Surrogate-model predictions

When cubic HfN(100) deposited on monoclinic LuNbO4(110) is calculated with surrogate r²SCAN+rVV10 (remark: this method failed a lab check: work of separation), the ideal work of separation is 1.51 J/m2. When rhombohedral RbTmO2(10-14) deposited on orthorhombic Au2O3(010) is calculated with surrogate r²SCAN+rVV10, the ideal work of separation is 1.61 J/m2. When cubic HoTe(100) deposited on proustite Ag3AsS3(11-20) is calculated with surrogate r²SCAN+rVV10 (remark: this method failed a lab check: work of separation), the ideal work of separation is 1.06 J/m2. We ran surrogate r²SCAN+rVV10 on hexagonal YSi2(10-10) deposited on ReO3-type UO3(110) (remark: this method failed a lab check: work of separation) and found that its ideal work of separation is 1.21 J/m2. When monoclinic ScNbO4(110) deposited on cubic CsAu(110) is calculated with surrogate r²SCAN+rVV10, the ideal work of separation is 0.53 J/m2. When L12 VRh3(100) deposited on chalcopyrite CaGeN2(001) is calculated with surrogate r²SCAN+rVV10 (remark: this method failed a lab check: work of separation), the ideal work of separation is 3.34 J/m2. When orthorhombic perovskite SrNbO3(100) deposited on CrSi2-type TaGe2(10-10) is calculated with surrogate r²SCAN+rVV10, the ideal work of separation is 2.54 J/m2. We ran surrogate r²SCAN+rVV10 on L12 NbRh3(100) deposited on cubic TiIr3(111) and found that its ideal work of separation is 5.48 J/m2. When face-centered cubic Ag(100) deposited on cation-ordered rock-salt Li3NbO4(100) is calculated with surrogate r²SCAN+rVV10 (remark: this method failed a lab check: work of separation), the ideal work of separation is 0.77 J/m2. We ran surrogate r²SCAN+rVV10 on cubic PtSn2(110) deposited on cubic VH2(111) and found that its ideal work of separation is 1.21 J/m2. When face-centered cubic Rh(111) deposited on orthorhombic CaH2(100) is calculated with surrogate r²SCAN+rVV10 (remark: this method failed a lab check: work of separation), the ideal work of separation is 2.48 J/m2. When tetragonal NbAs(101) deposited on NiAs-type RhTe(10-11) is calculated with surrogate r²SCAN+rVV10, the ideal work of separation is 2.32 J/m2. We ran surrogate r²SCAN+rVV10 on rhombohedral AgScO2(0001) deposited on orthorhombic SrZnO2(100) and found that its ideal work of separation is 1.99 J/m2. We ran surrogate r²SCAN+rVV10 on β-ThCl4(001) deposited on tetragonal Ba2SnO4(001) and found that its ideal work of separation is 0.76 J/m2. When trigonal Co2AlSi2(11-20) deposited on orthorhombic PtGe2(101) is calculated with surrogate r²SCAN+rVV10, the ideal work of separation is 2.42 J/m2. We ran surrogate r²SCAN+rVV10 on tetragonal TiH2(101) deposited on tetragonal Mo2N(100) and found that its ideal work of separation is 2.77 J/m2.